Q: What does ML-DFT-r2SCAN give for amorphous SiO2/HfO2 with an oxide layer of 75% Ag and 25% Ba (remark: a learned potential made the glass; this method failed a lab check; the HfO2 is largely crystalline)?
A: The threshold shift is -1.099 V.

Q: What does ML-DFT-r2SCAN give for the amorphous SiO<sub>2</sub>/HfO<sub>2</sub> interface with 10.9×10¹⁴ molybdenum atoms per cm² added as an oxide layer (remark: a learned potential made the glass; this method failed a lab check; the HfO2 is largely crystalline)?
A: The threshold shift is -0.245 V.

Q: What does ML-DFT-r2SCAN give for amorphous SiO<sub>2</sub>/HfO<sub>2</sub> with a mixed-oxide dipole layer (75% Nd, 25% Ag) (remark: a learned potential made the glass; this method failed a lab check; the HfO2 is largely crystalline)?
A: The threshold shift is -0.780 V.

Q: What does ML-DFT-r2SCAN give for amorphous SiO<sub>2</sub>/HfO<sub>2</sub> with a mixed-oxide dipole layer (50% Tc, 50% Ti) (remark: a learned potential made the glass; this method failed a lab check; the HfO2 is largely crystalline)?
A: The threshold shift is -0.215 V.

Task: estimate the ML-DFT-r2SCAN result for amorphous SiO<sub>2</sub>/HfO<sub>2</sub> with a mixed-oxide dipole layer (75% Sm, 25% Li) (remark: a learned potential made the glass; this method failed a lab check; the HfO2 is largely crystalline).
Answer: threshold shift -0.640 V

Task: estimate the ML-DFT-r2SCAN result for amorphous SiO2/HfO2 with an oxide layer of 75% Pa and 25% Ba (remark: a learned potential made the glass; this method failed a lab check; the HfO2 is largely crystalline).
Answer: threshold shift -0.457 V

Task: estimate the ML-DFT-r2SCAN result for amorphous SiO<sub>2</sub>/HfO<sub>2</sub> with a mixed-oxide dipole layer (50% Po, 50% Sc) (remark: a learned potential made the glass; this method failed a lab check; the HfO2 is largely crystalline).
Answer: threshold shift -0.685 V

Task: estimate the ML-DFT-r2SCAN result for the amorphous SiO<sub>2</sub>/HfO<sub>2</sub> interface with 10.9×10¹⁴ rubidium atoms per cm² added as an oxide layer (remark: a learned potential made the glass; this method failed a lab check; the HfO2 is largely crystalline).
Answer: threshold shift -2.192 V

Task: estimate the ML-DFT-r2SCAN result for amorphous SiO<sub>2</sub>/HfO<sub>2</sub> with a mixed-oxide dipole layer (75% U, 25% Te) (remark: a learned potential made the glass; this method failed a lab check; the HfO2 is largely crystalline).
Answer: threshold shift -0.391 V

Task: estimate the ML-DFT-r2SCAN result for the amorphous SiO<sub>2</sub>/HfO<sub>2</sub> interface with 10.9×10¹⁴ tin atoms per cm² added as an oxide layer (remark: a learned potential made the glass; this method failed a lab check; the HfO2 is largely crystalline).
Answer: threshold shift -0.016 V

Q: What does ML-DFT-r2SCAN give for amorphous SiO<sub>2</sub>/HfO<sub>2</sub> with a mixed-oxide dipole layer (75% Ta, 25% Bi) (remark: a learned potential made the glass; this method failed a lab check; the HfO2 is largely crystalline)?
A: The threshold shift is -0.369 V.

Task: estimate the ML-DFT-r2SCAN result for amorphous SiO2/HfO2 with an oxide layer of 75% W and 25% Sm (remark: a learned potential made the glass; this method failed a lab check; the HfO2 is largely crystalline).
Answer: threshold shift -0.257 V

Task: estimate the ML-DFT-r2SCAN result for amorphous SiO<sub>2</sub>/HfO<sub>2</sub> with a mixed-oxide dipole layer (50% Sr, 50% Ra) (remark: a learned potential made the glass; this method failed a lab check; the HfO2 is largely crystalline).
Answer: threshold shift -1.192 V

Task: estimate the ML-DFT-r2SCAN result for amorphous SiO<sub>2</sub>/HfO<sub>2</sub> with a mixed-oxide dipole layer (75% P, 25% Po) (remark: a learned potential made the glass; this method failed a lab check; the HfO2 is largely crystalline).
Answer: threshold shift -1.000 V

Task: estimate the ML-DFT-r2SCAN result for amorphous SiO<sub>2</sub>/HfO<sub>2</sub> with a mixed-oxide dipole layer (75% P, 25% Ta) (remark: a learned potential made the glass; this method failed a lab check; the HfO2 is largely crystalline).
Answer: threshold shift -0.524 V

Task: estimate the ML-DFT-r2SCAN result for amorphous SiO<sub>2</sub>/HfO<sub>2</sub> with a mixed-oxide dipole layer (75% Ti, 25% La) (remark: a learned potential made the glass; this method failed a lab check; the HfO2 is largely crystalline).
Answer: threshold shift -0.219 V

Task: estimate the ML-DFT-r2SCAN result for amorphous SiO<sub>2</sub>/HfO<sub>2</sub> with a mixed-oxide dipole layer (75% Rb, 25% In) (remark: a learned potential made the glass; this method failed a lab check; the HfO2 is largely crystalline).
Answer: threshold shift -1.706 V

Task: estimate the ML-DFT-r2SCAN result for amorphous SiO<sub>2</sub>/HfO<sub>2</sub> with a mixed-oxide dipole layer (50% Na, 50% Sr) (remark: a learned potential made the glass; this method failed a lab check; the HfO2 is largely crystalline).
Answer: threshold shift -1.425 V

Task: estimate the ML-DFT-r2SCAN result for amorphous SiO2/HfO2 with an oxide layer of 75% Lu and 25% Y (remark: a learned potential made the glass; this method failed a lab check; the HfO2 is largely crystalline).
Answer: threshold shift -0.270 V

Q: What does ML-DFT-r2SCAN give for amorphous SiO<sub>2</sub>/HfO<sub>2</sub> with a mixed-oxide dipole layer (75% Li, 25% La) (remark: a learned potential made the glass; this method failed a lab check; the HfO2 is largely crystalline)?
A: The threshold shift is -0.836 V.

Task: estimate the ML-DFT-r2SCAN result for amorphous SiO<sub>2</sub>/HfO<sub>2</sub> with a mixed-oxide dipole layer (75% Y, 25% Cs) (remark: a learned potential made the glass; this method failed a lab check; the HfO2 is largely crystalline).
Answer: threshold shift -0.789 V

Task: estimate the ML-DFT-r2SCAN result for amorphous SiO<sub>2</sub>/HfO<sub>2</sub> with a mixed-oxide dipole layer (75% Mo, 25% Y) (remark: a learned potential made the glass; this method failed a lab check; the HfO2 is largely crystalline).
Answer: threshold shift -0.256 V

Q: What does ML-DFT-r2SCAN give for amorphous SiO2/HfO2 with an oxide layer of 75% Ti and 25% Gd (remark: a learned potential made the glass; this method failed a lab check; the HfO2 is largely crystalline)?
A: The threshold shift is -0.142 V.

Q: What does ML-DFT-r2SCAN give for amorphous SiO<sub>2</sub>/HfO<sub>2</sub> with a mixed-oxide dipole layer (50% Mg, 50% Sc) (remark: a learned potential made the glass; this method failed a lab check; the HfO2 is largely crystalline)?
A: The threshold shift is -0.256 V.

Q: What does ML-DFT-r2SCAN give for amorphous SiO2/HfO2 with an oxide layer of 75% Ca and 25% Bi (remark: a learned potential made the glass; this method failed a lab check; the HfO2 is largely crystalline)?
A: The threshold shift is -0.916 V.

Task: estimate the ML-DFT-r2SCAN result for amorphous SiO2/HfO2 with an oxide layer of 50% Pb and 50% Ta (remark: a learned potential made the glass; this method failed a lab check; the HfO2 is largely crystalline).
Answer: threshold shift -0.520 V

Task: estimate the ML-DFT-r2SCAN result for amorphous SiO<sub>2</sub>/HfO<sub>2</sub> with a mixed-oxide dipole layer (75% Y, 25% Be) (remark: a learned potential made the glass; this method failed a lab check; the HfO2 is largely crystalline).
Answer: threshold shift -0.304 V

Task: estimate the ML-DFT-r2SCAN result for amorphous SiO2/HfO2 with an oxide layer of 50% Al and 50% Mg (remark: a learned potential made the glass; this method failed a lab check; the HfO2 is largely crystalline).
Answer: threshold shift -0.129 V

Task: estimate the ML-DFT-r2SCAN result for amorphous SiO<sub>2</sub>/HfO<sub>2</sub> with a mixed-oxide dipole layer (75% Ag, 25% Pr) (remark: a learned potential made the glass; this method failed a lab check; the HfO2 is largely crystalline).
Answer: threshold shift -0.892 V

Task: estimate the ML-DFT-r2SCAN result for amorphous SiO2/HfO2 with an oxide layer of 75% Lu and 25% Ce (remark: a learned potential made the glass; this method failed a lab check; the HfO2 is largely crystalline).
Answer: threshold shift -0.321 V

Task: estimate the ML-DFT-r2SCAN result for amorphous SiO<sub>2</sub>/HfO<sub>2</sub> with a mixed-oxide dipole layer (50% Ce, 50% Y) (remark: a learned potential made the glass; this method failed a lab check; the HfO2 is largely crystalline).
Answer: threshold shift -0.450 V

Q: What does ML-DFT-r2SCAN give for amorphous SiO<sub>2</sub>/HfO<sub>2</sub> with a mixed-oxide dipole layer (50% B, 50% Be) (remark: a learned potential made the glass; this method failed a lab check; the HfO2 is largely crystalline)?
A: The threshold shift is 0.005 V.